# Predictions of a model fitted to DFT for real and hypothetical materials

| compound | symmetry | method | direct absorption onset at α = 1 μm⁻¹ [eV] |
|---|---|---|---|
| rubidium potassium fluoride Rb5KF6 | C2/m, #12 | ML-r2SCAN shifted to the HSE06 gap | 7.91 |
| calcium lanthanum oxide Ca2LaO4 | C2/m, #12 | ML-r2SCAN+U shifted to the HSE06 gap | 4.25 |
| LaGaTeO6 | P-31c, #163 | ML-r2SCAN shifted to the HSE06 gap | 5.74 |
| RbKCl6 | P2/m | ML-r2SCAN+rVV10 shifted to the HSE06 gap | 3.69 |
| SrBeSbH | R-3m, #166 | ML-r2SCAN+rVV10 shifted to the HSE06 gap | 2.61 |
| Li3MnSn2Sb3O15 | Ama2, #40 | ML-r2SCAN shifted to the HSE06 gap | 3.56 |
| RbBi3O4Cl2 | Amm2, #38 | ML-r2SCAN+rVV10 shifted to the HSE06 gap | 4.10 |
| magnesium zinc telluride MgZnTe4 | P21/c, #14 | ML-r2SCAN+rVV10 shifted to the HSE06 gap | 1.71 |
| AgC2N3 | P3121, #152 | ML-r2SCAN+rVV10 shifted to the HSE06 gap | 4.52 |
| gold gallium aluminum telluride AuGa4AlTe8 | P-42m, #111 | ML-r2SCAN+rVV10 shifted to the HSE06 gap | 1.03 |
| K(H2Se)(SeH) | Cmc21, #36 | ML-r2SCAN+rVV10 shifted to the HSE06 gap | 4.23 |
| thallium manganese indium sulfide Tl3MnIn2S6 | P-1, #2 | ML-r2SCAN shifted to the HSE06 gap | 1.03 |
| BeSiS3 | C2221, #20 | ML-r2SCAN shifted to the HSE06 gap | 4.14 |
| Y2TeSe2 | R-3m, #166 | ML-r2SCAN shifted to the HSE06 gap | 3.00 |
| sodium titanium molybdenum selenide Na2TiMo2Se6 | P-1, #2 | ML-r2SCAN shifted to the HSE06 gap | 1.17 |
| KBaGdWO6 | F-43m | ML-r2SCAN shifted to the HSE06 gap | 4.21 |
| cerium lanthanum oxide CeLaO3 | Pnma, #62 | ML-r2SCAN shifted to the HSE06 gap | 3.44 |
| rubidium osmium gallium hydride Rb2OsGaH6 | P-3m1, #164 | ML-r2SCAN shifted to the HSE06 gap | 2.65 |
| VCo4As3O16 | C222, #21 | ML-r2SCAN+U shifted to the HSE06 gap | 2.48 |
| TiSi7C8 | F-43m, #216 | ML-r2SCAN+rVV10 shifted to the HSE06 gap | 3.44 |
| CaMg3Cu8(BO3)8 | P222, #16 | ML-r2SCAN shifted to the HSE06 gap | 3.90 |
| barium iridium chloride BaIrCl6 | C2/m, #12 | ML-r2SCAN+rVV10 shifted to the HSE06 gap | 1.26 |
| NaSnIF2 | P21/m | ML-r2SCAN shifted to the HSE06 gap | 3.86 |
| lead tin oxide PbSn5O12 | Cmmm, #65 | ML-r2SCAN+rVV10 shifted to the HSE06 gap | 3.12 |
| strontium zinc rhenium nitride Sr2ZnReN4 | P21/m, #11 | ML-r2SCAN shifted to the HSE06 gap | 1.11 |
| Cs4MnAs2Br12 | R-3m, #166 | ML-r2SCAN+U+rVV10 shifted to the HSE06 gap | 2.99 |
| (H3O)HMoO4 | P212121, #19 | ML-r2SCAN+rVV10 shifted to the HSE06 gap | 5.43 |
| Ca2TiF8 | P-1 | ML-r2SCAN+U shifted to the HSE06 gap | 6.34 |
| SrCaPu2Te4H4 | Cc, #9 | ML-r2SCAN shifted to the HSE06 gap | 1.73 |
| RaSr2In6Ag2S13 | P21/m, #11 | ML-r2SCAN shifted to the HSE06 gap | 2.39 |
| C2H18CdN2O12S2 | P-1, #2 | ML-r2SCAN+rVV10 shifted to the HSE06 gap | 7.47 |
| KTl2PuI6 | R3 | ML-r2SCAN+rVV10 shifted to the HSE06 gap | 3.86 |